Surrogate-model predictions

- cubic SrTl(110) on a spinel Mg2GeO4(110) substrate: ML-predicted r2SCAN+rVV10 (remark: this method failed a lab check: work of separation) ideal work of separation 2 J/m²